Estimated by a model fitted to DFT

surrogate HSE06 gives the Fe_i defect and one Ca atom in place of a host Hf atom on neighbouring sites in baddeleyite-type HfO2 a pair binding energy (Ca_Hf(-2) + Fe_i(+3) → Ca_Hf–Fe_i(+1)) of 2.1 eV.
surrogate HSE06 predicts that the nearest-neighbour pair of In occupying one C site and one N atom in an interstitial position in 4H-SiC (P63mc) has a pair binding energy (In_C(-1) + N_i(-1) → In_C–N_i(-2)) of -0.37 eV.
estimated HSE06 predicts that the Si_Al-Sn_Al complex in corundum (Al2O3) has a binding energy (positive if they attract) (Fermi level at the valence band's top) of -0.4 eV.